Machine-learning estimates, not calculations

| Formula | Functional | Remark | Result |
|---|---|---|---|
| AuCu3-type TmIn3(110) on tetragonal BaTiO3(110) | ML-estimated r2SCAN+rVV10 | this method failed a lab check: work of separation | ideal work of separation (W_sep) 1.4 J/m² |
| L21 Co2FeAl(111) on orthorhombic PdGe(011) | ML-estimated r2SCAN+rVV10 | - | ideal work of separation (W_sep) 3.2 J/m² |
| trigonal ZrTe2(0001) on orthorhombic YSi(001) | ML-estimated r2SCAN+rVV10 | - | ideal work of separation (W_sep) 0.9 J/m² |
| tetragonal NbTe4(111) on cubic MgAu(111) | ML-estimated r2SCAN+rVV10 | - | ideal work of separation (W_sep) 1.3 J/m² |
| monoclinic Nb2Se3(10-1) on orthorhombic GeAsSe(001) | ML-estimated r2SCAN+rVV10 | this method failed a lab check: work of separation | ideal work of separation (W_sep) 0.3 J/m² |
| C49 ZrSi2(021) on rhombohedral LaCuO2(01-12) | ML-estimated r2SCAN+rVV10 | this method failed a lab check: work of separation | ideal work of separation (W_sep) 1.4 J/m² |
| fcc Au(100) on tetragonal SrS2(112) | ML-estimated r2SCAN+rVV10 | this method failed a lab check: work of separation | ideal work of separation (W_sep) 1.1 J/m² |
| tetragonal Ta2B(101) on orthorhombic BaAg2(011) | ML-estimated r2SCAN+rVV10 | - | ideal work of separation (W_sep) 2 J/m² |
| Au(111) bonded to NiGe(111) (MnP type) | ML-estimated r2SCAN+rVV10 | this method has passed no lab check, and failed one on pairs that react | separation work 2.2 J/m² |
| P-6m2 MoP(0001) on Cmcm TiSi2(001) | ML-estimated r2SCAN+rVV10 | - | ideal work of separation (W_sep) 4.8 J/m² |
| tetragonal FePd(101) on orthorhombic Ca2Ge(100) | ML-estimated r2SCAN+rVV10 | this method failed a lab check: work of separation | ideal work of separation (W_sep) 1.9 J/m² |
| CsCl-type ThTe(110) on pyrite-type RuTe2(110) | ML-estimated r2SCAN+rVV10 | this method failed a lab check: work of separation | ideal work of separation (W_sep) 2.2 J/m² |
| hexagonal Ti2InN(10-10) on cubic BaS(100) | ML-estimated r2SCAN+rVV10 | this method failed a lab check: work of separation | ideal work of separation (W_sep) 0.4 J/m² |
| P63/mmc Be(0001) on P-62m Pd2Ge(10-10) | ML-estimated r2SCAN+rVV10 | - | ideal work of separation (W_sep) 3 J/m² |
| L10 MnPt(110) on monoclinic Te2O5(001) | ML-estimated r2SCAN+rVV10 | this method failed a lab check: work of separation | ideal work of separation (W_sep) 1.6 J/m² |
| hexagonal WN(10-12) on rock-salt InTe(110) | ML-estimated r2SCAN+rVV10 | - | ideal work of separation (W_sep) 2.3 J/m² |
| V(110) bonded to LaInO3(010) (orthorhombic perovskite type) | ML-estimated r2SCAN+rVV10 | this method failed a lab check: a work of adhesion's change between two substrates | separation work 3.9 J/m² |
| Pm-3n V3Si(111) on Pm-3m FeRh(111) | ML-estimated r2SCAN+rVV10 | - | ideal work of separation (W_sep) 4.5 J/m² |
| C49 ZrSi2(010) on cubic Ba3SnO(110) | ML-estimated r2SCAN+rVV10 | - | ideal work of separation (W_sep) 1.2 J/m² |
| β-W(100) on tetragonal Ta5Si3(211) | ML-estimated r2SCAN+rVV10 | - | ideal work of separation (W_sep) 5.3 J/m² |
| orthorhombic IrSi(101) on cubic Gd2O3(110) | ML-estimated r2SCAN+rVV10 | this method failed a lab check: work of separation | ideal work of separation (W_sep) 1.5 J/m² |
| cubic MgAg(111) on hexagonal LaZn5(0001) | ML-estimated r2SCAN+rVV10 | - | ideal work of separation (W_sep) 2.3 J/m² |
| orthorhombic CrB(111) on tetragonal WSi2(001) | ML-estimated r2SCAN+rVV10 | - | ideal work of separation (W_sep) 3.6 J/m² |
| Pnma MoGe2(101) on P42/nmc HfO2(100) | ML-estimated r2SCAN+rVV10 | this method failed a lab check: work of separation | ideal work of separation (W_sep) 1.5 J/m² |